| crystal | symmetry | case | theory | VBM depth below vacuum [eV] |
|---|---|---|---|---|
| Sr5CdSbP3 | P21/m | (001) surface | ML-r²SCAN | 2.75 |
| HgZn2Te3 | Imm2 | (100) surface | ML-r²SCAN | 5.35 |
| MnLaCaSbO6 | Pc | (101) face | ML-r²SCAN | 3.64 |
| lanthanum gadolinium oxide | P-6m2 | (10-10) face | ML-PBEsol | 4.75 |
| ZrY2Cs2S6 | C2/m | (001) face | ML-r²SCAN+rVV10 | 2.38 |
| V2NbSr3O9 | P2 | (001) face | ML-r²SCAN+U | 3.08 |
| In2CaGeN4 | Pc | (010) face | ML-r²SCAN | 4.25 |
| LiAl5CuAu3S10 | P21 | (10-1) surface | ML-r²SCAN | 5.66 |
| La2SrTeSF4 | I4/mmm | (001) face | ML-r²SCAN | 6.21 |
| Fe3N2O2F11 | P2_1/c | (011) face | ML-r²SCAN+rVV10 | 7.90 |
| InAgI2 | C2/m | (100) face | ML-r²SCAN+rVV10 | 5.42 |
| Al3ZnGeN5 | P2_1 | (011) face | ML-r²SCAN | 5.53 |